Surrogate-model predictions (not first-principles results).

barium diselenide in Pnnm, #58, (010)-oriented surface, from the bulk band edges by ML-HSE06 => IP 4.93 eV
Fe4CdMgO8 in F-43m, #216, (110)-oriented surface, from the bulk band edges by ML-r2SCAN => IP 5.77 eV
Mg3Se4O11 in P-1, #2, (111)-oriented surface, from the bulk band edges by ML-HSE06 => IP 7.28 eV
Zn3Al5Be2P5S5 in P-1, #2, (010)-oriented surface, from the bulk band edges by ML-HSE06 => IP 6.21 eV
NpCuLiS3 in Cmcm, #63, (010)-oriented surface, from the bulk band edges by ML-HSE06 => IP 5.29 eV
Cu2Ba4O7 in P2_1/c, #14, (100)-oriented surface, from the bulk band edges by ML-HSE06 => IP 3.76 eV
BaN3H in P2_1/m, #11, (001)-oriented surface, from the bulk band edges by ML-r2SCAN => IP 4.92 eV
TiV3WS5O4 in Pc, (010) surface, from the bulk band edges by ML-r2SCAN => IP 5.51 eV
rubidium hexafluoroscandate in P2_1/c, #14, (110)-oriented surface, from the bulk band edges by ML-r2SCAN => IP 7.53 eV
lithium iodate in R-3c, #167, (10-11)-oriented surface, from the bulk band edges by ML-r2SCAN => IP 6.77 eV
Ga2SeTe2 in I4_1md, #109, (110)-oriented surface, from the bulk band edges by ML-r2SCAN+rVV10 => IP 5.40 eV
ordered Sn0.25Ge0.5Si0.25 in I-42d, #122, (101)-oriented surface, from the bulk band edges by ML-r2SCAN => IP 4.44 eV
K2MgRe2O6 in R-3, #148, (01-15)-oriented surface, from the bulk band edges by ML-r2SCAN => IP 3.84 eV
Ti2CN4 in P-3m1, #164, (0001)-oriented surface, from the bulk band edges by ML-r2SCAN => IP 6.66 eV
lithium metagallate in I-42d, #122, (110)-oriented surface, from the bulk band edges by ML-HSE06 => IP 7.79 eV
MnAg2Tl2O6 in C2/m, #12, (112)-oriented surface, from the bulk band edges by ML-r2SCAN => IP 5.86 eV
LiGeSbSe3 in P1, (33-1) surface, from the bulk band edges by ML-HSE06 => IP 5.00 eV
HgBaSiS4 in Ama2, #40, (211)-oriented surface, from the bulk band edges by ML-HSE06 => IP 6.62 eV
BaTaP2O8 in C2/m, #12, (001)-oriented surface, from the bulk band edges by ML-r2SCAN+U => IP 2.11 eV
CePr2Te5 in Pnma, #62, (001)-oriented surface, from the bulk band edges by ML-r2SCAN+rVV10 (remark: 4f levels left out) => IP 4.78 eV
hafnium triselenide in P2_1/m, #11, (100)-oriented surface, from the bulk band edges by ML-HSE06 => IP 5.38 eV
Ba8Hf6O21 in C2, #5, (20-1)-oriented surface, from the bulk band edges by ML-r2SCAN => IP 4.22 eV
Sr2GeTe4 in P21/m, (001) surface, from the bulk band edges by ML-r2SCAN+rVV10 => IP 3.83 eV
Bi6O8Te in R-3, #148, (10-11)-oriented surface, from the bulk band edges by ML-HSE06 => IP 5.19 eV